Estimated by a model fitted to DFT

crystal  symmetry  system  functional  result
zincblende ZnTe  -  pair made of a Si-on-Te substitution and interstitial vanadium  ML-estimated DFT-HSE06  Eb for EF at the VBM (positive = bound) 0.75 eV
HfSiO4  I41/amd  Al on Si's site next to C on Si's site  estimated HSE06  Fermi-level-dependent binding energy at the conduction band's bottom -0.33 eV
θ-Al2O3  -  vacant Al site and W at a site normally held by Al side by side  ML-HSE06  fixed-charge binding energy (q = -2) 1.71 eV
alpha-quartz GeO2  -  single Si atom replacing Ge next to a single Ti atom replacing Ge  ML-predicted HSE06  binding energy for Si_Ge(0) + Ti_Ge(0) → Si_Ge–Ti_Ge(0) 0.01 eV